Estimated by a model fitted to DFT

| Compound | Method | Remark | Ideal work of separation [J m⁻²] |
|---|---|---|---|
| Sb(0001) on HfO2(001) (tetragonal zirconia structure) | ML-estimated r2SCAN+rVV10 | this method failed a lab check: a work of adhesion's change between two substrates | 0.3 |
| Ir(111)/Ta2C(01−12) interface | ML-estimated r2SCAN+rVV10 | this method has passed no lab check, and failed one on pairs that react | 4.8 |
| P4/nmm CuMnAs(100) on Immm Li2PdO2(001) | ML-estimated r2SCAN+rVV10 | this method failed a lab check: work of separation | 1.1 |
| Pm-3m YMg(100) on P4/mmm Sr2Nb5O9(001) | ML-estimated r2SCAN+rVV10 | - | 2.2 |
| Pm-3m YZn(100) on Pnma SrCaSn(100) | ML-estimated r2SCAN+rVV10 | this method failed a lab check: work of separation | 1.3 |
| P42/nmc Nb4O5(100) on F-43m HoAuSn(110) | ML-estimated r2SCAN+rVV10 | this method failed a lab check: work of separation | 3.2 |
| CsCl-type NdHg(111) on top of cubic SrTiO3(100) | ML-estimated r2SCAN+rVV10 | this method failed a lab check: work of separation | 1.9 |
| trigonal La2O2Se(0001) on top of rhombohedral MgAl2Se4(0001) | ML-estimated r2SCAN+rVV10 | - | 0.4 |